Calculated results with some random noise added

approximate r²SCAN gives W diffusing interstitially in anatase TiO2 in I41/amd, no. 141 (net charge +6) (remark: In r2SCAN a form with the displaced host atom further from the guest, or the host further rearranged, lies up to 0.5 eV below the lowest compact form) a three-dimensional migration energy of 2.63 eV.
approximate HSE gives the Lu-Ta pair (Lu_Hf–Ta_Hf) in monoclinic HfO2 a pairing energy (positive = bound) for Fermi energy at mid-gap of 0.24 eV.
approximate HSE predicts that Hf on La's site next to Zr on La's site in hexagonal La2O3 in P-3m1 (remark: a level of Hf_La(0) may be missing; a level of Zr_La(0) may be missing) has a pairing energy (positive = bound) for neutral pair from neutral constituents of 0.7 eV.
approximate HSE gives the Cl-vacancy pair (Cl_O–V_Al) in corundum (Al2O3) (remark: Cl_O–v_Al(+3) can rearrange into a lower defect; Cl_O–v_Al can rearrange into a lower defect; v_Al(+2) can rearrange into a lower defect; the host may rearrange around v_Al(+2); v_Al can rearrange into a lower defect) a pairing energy (positive = bound) for Cl_O (q = +1) + V_Al (q = +2) → (Cl_O-V_Al) (q = +3) of 2.56 eV.
approximate HSE predicts that the Cd-S pair (Cd_In–S_P) in zinc blende InP in F-43m, no. 216 has a pairing energy (positive = bound) for Fermi energy at the conduction band edge of 0.03 eV.
approximate HSE predicts that the C-O pair (C_N–O_N) in β-Si3N4 has a pairing energy (positive = bound) for Fermi energy at the valence band edge of -0.77 eV.
approximate HSE predicts that the F-F pair (F_i–F_i) in wurtzite GaN (remark: the host may rearrange around F_i–F_i(+2); a lower state of F_i–F_i(+2) may be missing; the host may rearrange around F_i–F_i(+1)) has an ε(2+/+) − Ev of 1.65 eV.
approximate HSE gives the N-N pair (N_O–N_O) in rhombohedral LaAlO3 in R-3c, no. 167 a pairing energy (positive = bound) for N_O (q = 0) + N_O (q = 0) → (N_O-N_O) (q = 0) of 1.4 eV.